Surrogate-model predictions

ML-HSE06 predicts that the As_Cd-Sc_Cd complex in zinc-blende CdTe (remark: shallow levels aren't counted) has a thermodynamic charge transition level (+2/0) from the valence band of 0.88 eV.

estimated HSE06 predicts that Br at a site normally held by O in the first coordination shell of W at a site normally held by Zr in Hf0.5Zr0.5O2 in hafnia's polar orthorhombic form, with Hf and Zr in alternate (001) planes has a charge-conserving binding energy for Br_O(+1) + W_Zr(+1) → Br_O–W_Zr(+2) of 0.19 eV.

ML-predicted HSE06 gives Si on the C site paired with a Co_i interstitial in 4H-SiC a fixed-charge binding energy (q = 0) of 0.45 eV.

ML-estimated HSE06 gives a complex of a Li atom at an interstitial site and a Ni interstitial in diamond cubic Si (space group Fd-3m) a binding energy in the neutral charge state of 0.08 eV.

surrogate r2SCAN predicts that Fe(Y) diffusing via V(Y), q = +2 in YOF (rhombohedral) has a migration barrier of 3.4 eV.

ML-predicted HSE06 gives Ti in place of one Ge atom next to interstitial Li in rutile GeO2 (space group P42/mnm) a stabilization energy of the pair in Ti_Ge(0) + Li_i(+1) → Ti_Ge–Li_i(+1) of 0.07 eV.

ML-estimated HSE06 gives a complex of a Ga atom occupying a N site and substitutional Si on the Al sublattice in wurtzite AlN (space group P63mc) a binding energy in the neutral charge state of 3.44 eV.

ML-predicted HSE06 predicts that C on O's site next to Ta on Sn's site in cassiterite (SnO2) (remark: shallow levels aren't counted) has a ε(+3/0) above the valence band maximum of 2.14 eV.